Estimates, from a fitted model

Columns: ML-estimated band gap [electron volts]; ML-estimated bulk modulus [GPa]
RbBiHgSe3 | 1.36 22
SrMgH4 | 3.69 44
CeFTe0.45C0.55N2 | 2.50 66
Bi2GdO4H | 2.40 75
Cd3As1.7P0.3 (P42/nmc, tetragonal) | 0.11 58
Ag2ZrTeO6 | 2.60 150
BaMgSeS | 3.45 47
Sr2Pb3V10O30 | 2.21 66
TiS0.04O1.96 | 3.04 200
Lu0.68Tm0.32VO4 | 3.65 140
Na3AsSe4 | 2.06 23
CsNa2P | 1.03 21
Ca2.96Y1.04Bi3 | 0.26 42
Sm0.25LiLa0.75GeSe4 | 2.01 40
RbPtBr2Cl | 2.05 15
FeAg0.3Li0.7S2O6 | 2.79 50
Sn0.47Ca0.53Se | 1.05 47
ScGa(NdO3)2 | 5.05 170
Cu2PH0.92Li0.08O5 | 3.29 63
Nb2Bi2BaO9 | 3.39 90
ScErCsS3 | 2.34 52
ZrSb4Pb6S18 | 1.42 32
NdSi2Al3Zn4O14 | 5.40 140
CuC0.952S0.95N0.952Br0.05 | 3.84 38
BaSiAg2Se4 | 1.79 42
Se0.61SnS0.39 | 0.94 36
LuCrSe2O | 0.83 100
CdZnSn2Sb4 | 0.23 50
RbSc(SO3)2 | 5.47 32
Rb3Tm4H9Se8O22 | 4.65 35
SrCo3Te4 | 0.26 42
GeAl2Te4 | 1.23 24